Estimated by a model fitted to DFT

{"formula": "Cr₃C₂(100) [Pnma] with a WC(101̄0) [P6̄m2] overlayer", "xc": "ML-r2SCAN+rVV10", "work of separation [J m⁻²]": 5.5}
{"formula": "TiO₂(101) [I4₁/amd] with an YAg(100) [Pm3̄m] overlayer", "xc": "ML-r2SCAN+rVV10", "remark": "this method failed a lab check: work of separation", "work of separation [J m⁻²]": 3}
{"formula": "I4/mcm Ni2B(101) on Fm-3m Ca(100)", "xc": "ML-r2SCAN+rVV10", "work of separation [J m⁻²]": 2.9}
{"formula": "P4/nmm CuMnAs(100) on R-3m RbPrSe2(0001)", "xc": "ML-r2SCAN+rVV10", "remark": "this method failed a lab check: work of separation", "work of separation [J m⁻²]": 0.3}
{"formula": "XeF₄(102̄) [P2₁/c] with a SrSnO₃(010) [Pnma] overlayer", "xc": "ML-r2SCAN+rVV10", "work of separation [J m⁻²]": 0.8}
{"formula": "Sr₂Si(001) [Pnma] with a BaNb₇O₉(001) [P4/mmm] overlayer", "xc": "ML-r2SCAN+rVV10", "remark": "this method failed a lab check: work of separation", "work of separation [J m⁻²]": 1.8}
{"formula": "ScB₂(112̄0) [P6/mmm] with a LaNi₂(100) [Fd3̄m] overlayer", "xc": "ML-r2SCAN+rVV10", "work of separation [J m⁻²]": 3.5}
{"formula": "Mg₂SiO₄(010) [Pnma] with a Ni₃Si(100) [Pm3̄m] overlayer", "xc": "ML-r2SCAN+rVV10", "remark": "this method failed a lab check: work of separation", "work of separation [J m⁻²]": 1.5}
{"formula": "AlInAs₂(112) [P4̄m2] [zincblende (110)] with an InP(110) [F4̄3m] overlayer", "xc": "ML-r2SCAN+rVV10", "work of separation [J m⁻²]": 1.7}
{"formula": "CuAl₂(211) [I4/mcm] with an Y₂C(101̄4) [R3̄m] overlayer", "xc": "ML-r2SCAN+rVV10", "work of separation [J m⁻²]": 2.5}
{"formula": "YGa₂(0001) [P6/mmm] with a Nb₂Se₃(101̄) [P2₁/m] overlayer", "xc": "ML-r2SCAN+rVV10", "work of separation [J m⁻²]": 2}
{"formula": "CuAl₂(101) [I4/mcm] with an In(101) [I4/mmm] overlayer", "xc": "ML-r2SCAN+rVV10", "work of separation [J m⁻²]": 1.5}
{"formula": "Ba₂MgWO₆(100) [Fm3̄m] with a Cu₂ZnSiTe₄(001) [I4̄2m] overlayer", "xc": "ML-r2SCAN+rVV10", "work of separation [J m⁻²]": 1.1}
{"formula": "ZrTe₂(0001) [P3̄m1] with a SrSn(010) [Cmcm] overlayer", "xc": "ML-r2SCAN+rVV10", "work of separation [J m⁻²]": 0.9}
{"formula": "P-4m2 AlInP2(100) [zincblende (110)] on Pnma LaFeO3(100)", "xc": "ML-r2SCAN+rVV10", "work of separation [J m⁻²]": 2}
{"formula": "Fm-3m Th(100) on I-42d AgInSe2(103)", "xc": "ML-r2SCAN+rVV10", "remark": "this method failed a lab check: work of separation", "work of separation [J m⁻²]": 2.4}